crystal, space group, system, theory, remark, result
ScAs on a Ge (001) substrate, -, -, ML-r2SCAN, -, γ_int 0.97 J/m2
triclinic Cs2ZnSb(SH)S3, #2, -, ML-r2SCAN, -, effective mass (holes) 4.3 m_0
CdNiSeS, R3m, "(11-20) surface, from the bulk band edges", ML-HSE06, -, ionisation energy 6.02 eV
amorphous Hf90B5Si5 oxynitride with 32% N, -, -, ML-r2SCAN, a learned potential made the glass, static relative permittivity 21.3